compound & space group & method & shear modulus [GPa] \\
\hline
monoclinic BaLa₂Ge₂S₈ & Cc, No. 9 & ML-r²SCAN+rVV10 & 17.9 \\
monoclinic AgPdTe₄ & P2/m, No. 10 & ML-r²SCAN & 21.5 \\
Zr6SiSb2 & P-6 & ML-r²SCAN & 63 \\
monoclinic Tm₂Mg₁₂Zn₂Pd & C2/m, No. 12 & ML-r²SCAN & 27.2 \\
Na4MnPu3S8 & R-3m & ML-r²SCAN & 29.7 \\
rhombohedral Sc₆Ru₂₀WC₂₆ & R3, No. 146 & ML-r²SCAN & 146 \\
monoclinic Hg₂F₃Br & Cm, No. 8 & ML-r²SCAN+rVV10 & 11.1 \\
orthorhombic Be₂ReO(OH)N₂ & Pmn2₁, No. 31 & ML-r²SCAN & 127 \\